# Output of a DFT surrogate for materials that may not exist

formula & symmetry & case & functional & remark & result \\
\hline
amorphous AlS (atomic ratio Al:S = 30:70) & - & - & ML-r2SCAN+rVV10 & a learned potential made the glass & Young's modulus 29.8 GPa \\
CdSe/In$_{0.125}$Ga$_{0.875}$As$_{0.125}$Sb$_{0.875}$ interface grown on AlSb(001) & - & - & ML-HSE06+SOC & this method failed a lab check & electron barrier from CdSe into In$_{0.125}$Ga$_{0.875}$As$_{0.125}$Sb$_{0.875}$ 0.36 eV \\
ZnPdO$_3$ & R$\bar{3}$, No. 148 & zinc-site vanadium & ML-r2SCAN with HSE06 band edges & further charges may be stable & (+/0) defect level above the top of the valence band 2.11 eV \\
Li$_2$CdSnS$_4$ & P2$_1$, No. 4 & - & ML-r2SCAN+rVV10 & - & CBM effective mass 0.37 m_e \\